compound & space group & functional & predicted energy gap [eV] \\
\hline
Ge4(CO3)Cl6·H2O & P21/m & ML-hybrid DFT (HSE06) & 4.62 \\
C6H3ClF3NO & P2_1/c & ML-hybrid DFT (HSE06) & 4.28 \\
Ag2Hf(PO4)2 & P-3 & ML-hybrid DFT (HSE06) & 4.67 \\
LiVBr6 & R-3 & ML-hybrid DFT (HSE06) & 0.97 \\
BaPb7Ga4Nb4O24 & P-4 & ML-PBE0 & 4.25 \\
BaZnAsH & P4/nmm & ML-hybrid DFT (HSE06) & 0.94 \\
CrCoH6 & P-1 & ML-hybrid DFT (HSE06) & 1.57 \\
Ag4Sb4TeS7 & R3m & ML-G0W0 with spin-orbit coupling & 0.92 \\
LiSc(HfO3)2 & R-3 & ML-hybrid DFT (HSE06) & 6.38 \\
Sr2GaLi2F8 & I4_1/amd & ML-hybrid DFT (HSE06) & 3.30 \\
Ba6SbS2Cl3 & C2/m & ML-hybrid DFT (HSE06) & 0.00 \\
Zn2Ga3Bi3Pd4 & I-42d & ML-hybrid DFT (HSE06) & 0.00 \\